{"formula": "Ti2Mn2Pd3Rh9", "sg": "R-3", "xc": "ML-r2SCAN", "interband ε2 (0.75 eV)": 91}